Estimated by a model fitted to DFT

Crystal	Theory	Remark	Work of separation [J/m²]
Fe(110) [Im-3m]/ScAl3(100) [Pm-3m]	ML-predicted r2SCAN+rVV10	-	3.77
Fe3C(110) [Pnma]/Mo3B2(100) [P4/mbm]	ML-predicted r2SCAN+rVV10	-	4.51
NaH(100) [Fm-3m]/K2HgO2(001) [I4/mmm]	ML-predicted r2SCAN+rVV10	-	0.25
Y(0001)/Hf-terminated orthorhombic perovskite-type SrHfO3(010) interface	ML-predicted r2SCAN+rVV10	this method failed a lab check: a work of adhesion's change between two substrates	1.96
CaNb2O6(100) [Pbcn]/Ba3V2O8(01-12) [R-3m]	ML-predicted r2SCAN+rVV10	-	1.17
HfC(100) [Fm-3m]/YbPd(110) [Pm-3m]	ML-predicted r2SCAN+rVV10	-	1.98
CuBS2(103) [I-42d]/BN(0001) [P6_3/mmc]	ML-predicted r2SCAN+rVV10	-	0.31
Fe3O4(111) [Fd-3m]/HfSe2(0001) [P-3m1]	ML-predicted r2SCAN+rVV10	this method failed a lab check: work of separation	0.66
SrCaSi(001) [Pnma]/K2PdCl4(100) [P4/mmm]	ML-predicted r2SCAN+rVV10	-	1.06
ScF3(110) [Pm-3m]/Rb2S(110) [Fm-3m]	ML-predicted r2SCAN+rVV10	-	1.09
LaH2(111) [Fm-3m]/CoGa(110) [Pm-3m]	ML-predicted r2SCAN+rVV10	-	2.07
Fm-3m SrF2(110) on Fm-3m CaSe(100)	ML-predicted r2SCAN+rVV10	-	0.48
Al3Sc(111)/tungsten carbide-type MoC(10−11) interface	ML-predicted r2SCAN+rVV10	this method has passed no lab check, and failed one on pairs that react	3.35
FePd(101) [P4/mmm]/HoHg(111) [Pm-3m]	ML-predicted r2SCAN+rVV10	-	3.11
SrSn(010) [Cmcm]/VTc(110) [Pm-3m]	ML-predicted r2SCAN+rVV10	-	1.75
In(001) [I4/mmm]/YOF(0001) [R-3m]	ML-predicted r2SCAN+rVV10	this method failed a lab check: work of separation	0.28
AgMg(110)/TiO2(110) (brookite type) interface	ML-predicted r2SCAN+rVV10	this method failed a lab check: a work of adhesion's change between two substrates	1.32
PdSb2(111) [Pa-3]/ScB2(0001) [P6/mmm]	ML-predicted r2SCAN+rVV10	-	2.95
Ga2O3(10-11) [R-3c]/TlInSe2(211) [I4/mcm]	ML-predicted r2SCAN+rVV10	-	0.87
Nb3Sn(100) [Pm-3n]/CrB4(101) [Pnnm]	ML-predicted r2SCAN+rVV10	-	4.07
TaRu(110) [P4/mmm]/Ni2In3(01-11) [P-3m1]	ML-predicted r2SCAN+rVV10	-	3.01
Zr(10-11) [P6_3/mmc]/BN(0001) [P6_3/mmc]	ML-predicted r2SCAN+rVV10	this method failed a lab check: work of separation	0.49
Cu(110) [Fm-3m]/Ag2F(01-11) [P-3m1]	ML-predicted r2SCAN+rVV10	-	1.97
Pnma PtGe(001) on I-4 BAsO4(100)	ML-predicted r2SCAN+rVV10	this method failed a lab check: work of separation	0.51
SmRh(110) [Pm-3m]/BaAgP(0001) [P6_3/mmc]	ML-predicted r2SCAN+rVV10	this method failed a lab check: work of separation	1.04
FeAl3Si2(001) [Pbcn]/Al(100) [Fm-3m]	ML-predicted r2SCAN+rVV10	-	2.03
Li3N(10-10) [P6/mmm]/RbAgO(110) [I4/mmm]	ML-predicted r2SCAN+rVV10	-	0.58
Ru7B3(11-20) [P6_3mc]/BaPd(010) [Cmcm]	ML-predicted r2SCAN+rVV10	-	2.39
Mo(110) [Im-3m]/Ba2BiSbO6(0001) [R-3]	ML-predicted r2SCAN+rVV10	this method failed a lab check: work of separation	1.37
IrGe(001) [Pnma]/TaIr3(100) [Pm-3m]	ML-predicted r2SCAN+rVV10	-	4.44
Pd3Te2(010) [Cmcm]/TiSb2(101) [I4/mcm]	ML-predicted r2SCAN+rVV10	-	1.85
Pm-3m SmRh(100) on Pm-3m Po(100)	ML-predicted r2SCAN+rVV10	-	2.27